Estimates, from a fitted model

# ML-estimated heat conductivity [W/(m K)]
Cd1 Se3 Zr1 1.2
Br6 C6 2.7
B1 Na2 P3 S10 1.2
Cl5 Rb3 Tl2 0.55
Bi1 Sc1 Se1 10
Ag1 O2 14
Gd$_{0.99}$As$_{0.01}$VO$_4$ 8
In1 Rb1 S6 0.9
Sr$_{0.9}$Hg$_{0.1}$Se 1.8
Ga$_2$Se$_{0.9}$S$_{2.1}$ 2.3
Se3 Sn1 1.5
BaGe1.95S0.05P2 2.1
CuSr(HfO3)2 2.7
BiS (bismuth monosulfide) 0.9
Cu$_3$NbS$_{3.89}$Se$_{0.11}$ 3.7
Gd2P7Pt12 7.9
Ga1 La4 O9 Pr1 1.8
Zn$_{0.64}$Be$_{0.36}$Se 5.8
Co1 Ga1 O4 Sr1 2.9
Er2 O21 Si6 Tm2 Yb2 4.1
Y$_{0.6}$Er$_{1.4}$Si$_2$O$_7$ 3.6
Mo$_5$P$_{0.6}$B$_{2.4}$ 24
Al1 F9 Sr3 2.0
In1 Se3 Sn1 0.9